Si/a-Hf₀.₆Si₀.₄O₂ interface / ML-r²SCAN with hybrid band edges (remark: a learned potential made the glass; this method failed a lab check) / conduction band offset of Hf₀.₆Si₀.₄O₂ with respect to Si: 1.87 eV
In2GeSi in P21/m / ML-r2SCAN (remark: without LO-TO splitting) / ω_max(Γ): 369 cm-1
Cs₂Ge₂Mg₃S₈ in No. 2 / ML-r²SCAN and r²SCAN+rVV10 / static dielectric constant: 7.5
In0.3125Ga0.6875As/AlAs0.6875P0.3125 on InP(001) / ML-HSE06 + SOC (remark: this method failed a lab check) / conduction band offset of AlAs₀.₆₈₇₅P₀.₃₁₂₅ with respect to In₀.₃₁₂₅Ga₀.₆₈₇₅As: 0.43 eV
CeIrSn in P-62m / ML-r2SCAN / plasma frequency: 1.73 eV
hexagonal CdSe(10-10)/cubic SrF₂(110) interface / ML-r²SCAN+rVV10 (remark: this method failed a lab check) / work of separation: 0.41 J/m²
AgMg(110) coating on LiYF₄(112) / ML-r²SCAN+rVV10 (remark: this method failed a lab check) / work of separation: 0.56 J/m²
FeNi in No. 221 / ML-r2SCAN / mean linear CTE at room temperature: 11.4 ppm/°C
amorphous Hf68Sr32 oxynitride with 18% N / ML-r2SCAN (remark: a learned potential made the glass) / static dielectric constant ε0: 17.1
amorphous SiO₂–HfO₂ dielectric stack incorporating a layer of Ce–Tc–O with cation fractions of 50% Ce and 50% Tc / ML-r2SCAN (remark: a learned potential made the glass; this method failed a lab check; the HfO2 is largely crystalline) / Vt shift: -0.403 V
MnO₂₄Se₂V₆Zn₃ in No. 14 / ML-r²SCANh / optical permittivity ε_opt: 3.97
Al₄BaO₇ in No. 31, point defect N(O) / ML-HSE06 (remark: further charges may be stable) / ε(0/-) − Ev: 2.43 eV
Sn in No. 227, Ir in dilute solid solution / ML-r2SCAN / ΔH_sol (elemental solute reference): 1.18 eV
GeS₄Y₅ in No. 87 / ML-r2SCAN / room-temperature resistivity: 22.0 uOhm cm
SrSn₀.₅Ti₀.₅O₃/Ca₀.₅Pb₀.₅Hf₀.₇₅Ti₀.₂₅O₃, coherently strained to (001)-oriented CaZr₀.₅Hf₀.₅O₃ / an ML model of a dielectric-dependent hybrid + SOC (remark: this method failed a lab check) / valence band offset of SrSn₀.₅Ti₀.₅O₃ with respect to Ca₀.₅Pb₀.₅Hf₀.₇₅Ti₀.₂₅O₃: -1.41 eV
Cr₄Li₄Mn₃NbO₂₈W₄ in No. 2 / ML-HSE06 / estimated bandgap: 2.22 eV